{"compound": "Mn2O(YO3)", "space_group": "P21/c", "method": "ML-r2SCAN+U, with HSE06's ε∞", "static dielectric constant": 17.5}
{"compound": "ordered Zn0.5Cd0.5S", "space_group": "R3m", "method": "ML-r²SCAN", "static dielectric constant": 9.0}
{"compound": "CaSO4", "space_group": "P213", "method": "ML-r²SCAN", "static dielectric constant": 7.1}
{"compound": "cesium neodymium yttrium telluride (Cs2NdYTe4)", "space_group": "P2/m", "method": "ML-r2SCAN+rVV10 and HSE06", "static dielectric constant": 12.0}
{"compound": "K2Se2O7", "space_group": "C2/c", "method": "ML-r²SCAN", "static dielectric constant": 5.94}
{"compound": "sodium aluminum titanium oxide (NaAlTiO4)", "space_group": "P1", "method": "ML-r2SCAN+U, with HSE06's ε∞", "static dielectric constant": 7.6}
{"compound": "K3ReAt4H2", "space_group": "Fm-3m", "method": "ML-r²SCAN", "static dielectric constant": 7.5}
{"compound": "aluminum oxide (Al2O5)", "space_group": "C2/m", "method": "ML-r2SCAN and r2SCAN+rVV10", "static dielectric constant": 6.9}
{"compound": "NiCaP4O12", "space_group": "C2/c", "method": "ML-r2SCAN+U and HSE06", "static dielectric constant": 5.50}
{"compound": "B3CrO6", "space_group": "R3", "method": "ML-r2SCAN, with HSE06's ε∞", "static dielectric constant": 8.0}
{"compound": "Rh2FeInLi4O8", "space_group": "P43212", "method": "ML-r²SCAN", "static dielectric constant": 14.7}
{"compound": "yttrium nickel zirconium oxide (Y17NiZr6O36)", "space_group": "P1", "method": "ML-r2SCAN+U and HSE06", "static dielectric constant": 16.3}